- amorphous HfO2/largely disordered CuBi interface, with 4.5 O/nm² at the interface: ML-r2SCAN (remark: a learned potential made the glass) unrelaxed work of separation 1.93 J/m²
- AlGaP (Al content 56.25%)/GaAs heterojunction (substrate: AlAs0.5P0.5(001)): ML-HSE06 + spin-orbit coupling (remark: this method failed a lab check) hole barrier from the first layer into the second -0.83 eV
- GaN–amorphous Sr0.5Ta0.5O1.5N0.17 interface: ML-r2SCAN with hybrid band edges (remark: a learned potential made the glass; this method failed a lab check) electron barrier 1.76 eV
- a-In0.69Hf0.31O1.14N0.34: ML-r2SCAN (remark: a learned potential made the glass) static dielectric constant 19.8
- IrLu3Mg2S8 (R-3m), (0001)-oriented surface: ML-r2SCAN surface energy 0.80 J/m²
- Be on SiGe(110): ML-r2SCAN interface energy 1.66 J/m²
- In0.125Al0.3125Ga0.5625N/AlN heterojunction (substrate: AlN(0001)): ML-HSE06 + spin-orbit coupling (remark: this method failed a lab check) electron barrier from the first layer into the second 1.51 eV
- a-Si0.54Al0.37Zr0.09O1.06N0.5: ML-r2SCAN+rVV10 (remark: a learned potential made the glass) Young's modulus 146 GPa